Estimated by a model fitted to DFT

| crystal | space group | case | theory | remark | ε(+3/+2) above the valence band maximum [eV] |
|---|---|---|---|---|---|
| monoclinic HfO2 | P21/c | interstitial Co atom paired with Ti on the Hf sublattice at nearest-neighbour distance | surrogate HSE06 | shallow levels aren't counted | 1.46 |